Q: What does ML-r2SCAN give for γ-ZnCl2?
A: The r2SCAN band gap without spin-orbit coupling is 4.38 eV.

Task: estimate the ML-r2SCAN result for AgRh(SO4)2 (C2/m, No. 12).
Answer: r2SCAN band gap without spin-orbit coupling 1.59 eV

Task: estimate the ML-r2SCAN result for Ba2SeF2 (I4/mmm, No. 139).
Answer: r2SCAN band gap without spin-orbit coupling 3.25 eV

Task: estimate the ML-r2SCAN result for Fr2Ac2BeZn5S10 (C2/m, No. 12).
Answer: r2SCAN band gap without spin-orbit coupling 2.64 eV

Q: What does ML-r2SCAN give for Si2H5ClZn (Pc)?
A: The r2SCAN band gap without spin-orbit coupling is 3.69 eV.

Q: What does ML-r2SCAN give for Cs4SnO4 (P-1, No. 2)?
A: The r2SCAN band gap without spin-orbit coupling is 3.12 eV.

Q: What does ML-r2SCAN give for SrO6F2 (P-1, No. 2)?
A: The r2SCAN band gap without spin-orbit coupling is 0.77 eV.

Task: estimate the ML-r2SCAN result for CdBeO2 (I-42d, No. 122).
Answer: r2SCAN band gap without spin-orbit coupling 1.94 eV

Task: estimate the ML-r2SCAN result for TiH2MoP4O14 (P-1, No. 2).
Answer: r2SCAN band gap without spin-orbit coupling 1.06 eV

Q: What does ML-r2SCAN give for GeAcAl3O7 (Cmm2)?
A: The r2SCAN band gap without spin-orbit coupling is 4.10 eV.

Task: estimate the ML-r2SCAN result for Cs2Na2BaCl6 (C2/m, No. 12).
Answer: r2SCAN band gap without spin-orbit coupling 5.45 eV

Task: estimate the ML-r2SCAN result for BaSbO3 (C2/m).
Answer: r2SCAN band gap without spin-orbit coupling 0.93 eV

Task: estimate the ML-r2SCAN result for Sr3Ga2P4 (Pnnm, No. 58).
Answer: r2SCAN band gap without spin-orbit coupling 0.83 eV

Q: What does ML-r2SCAN give for La6FeS6N3 (P63/mmc, No. 194)?
A: The r2SCAN band gap without spin-orbit coupling is 0.79 eV.

Q: What does ML-r2SCAN give for Na7BaLu2B15O30 (R32, No. 155)?
A: The r2SCAN band gap without spin-orbit coupling is 5.01 eV.

Task: estimate the ML-r2SCAN result for LaY2AlO6 (Cmc21).
Answer: r2SCAN band gap without spin-orbit coupling 4.93 eV